Estimates, from a fitted model

Columns: ML-estimated ΔH_f [eV per atom]; ML-estimated elastic modulus E [GPa]; ML-estimated thermal conductivity [W m⁻¹ K⁻¹]; ML-estimated average volume per atom [Å³]; ML-estimated shear modulus [GPa]
Sc₂Co₃O₆ is -2.5, 174, 5.6, 11.11, 66
MgCuF₄ is -2.9, 111, 3.88, 11.10, 42.4
AuI₂ is -0.05, 20.7, 1.08, 34.5, 7.9
DyFeI3Br2 is -1.2, 21.4, 0.68, 35.1, 8.2
Mn₇GeO₁₂ is -2.0, 158, 4.21, 10.29, 61
NiN₃ is 0.50, 136, 15.2, 10.43, 54
Bi₁.₆Sc₀.₄O₃ is -1.7, 92, 1.20, 15.56, 36.7
WGaY₃O₉ is -3.2, 190, 2.08, 12.04, 72